Estimates, from a fitted model

# ML-estimated longitudinal sound velocity v_L [km/s]; ML-estimated shear modulus [GPa]; ML-estimated melting point [kelvin]; ML-estimated volume per atom [Å^3]
V2La2MnO9, 5.6 44.0 1588 13.4
Ni4Sb8.68Sn3.32, 4.15 40.0 954 23
SrP2(HO2)4, 5.1 23.9 852 10.7
TiSn3HgSb2Pt4, 3.86 38.7 1185 21
HfSbIr, 4.39 77 2255 20
YTeGe, 4.32 38.3 1605 25
YGa10Mo2, 5.0 63 1219 17.1
Al4SbIrS10, 4.46 21.4 1295 22
Mg2Si0.396Ge0.044Sn0.55Bi0.01, 5.7 38.6 1158 24
SrCoSb, 4.04 30.0 1463 25
Lu2(FeSi)3, 5.4 75 1795 15.1
PrY, 3.22 18.0 1327 33
gadolinium disulfide, 4.80 43.7 1835 21
In2BiAs, 3.29 19.9 738 32
La0.743Fe2.7Co1.3Sb12, 4.48 57 1133 22
BaCoSb, 3.56 24.0 1371 28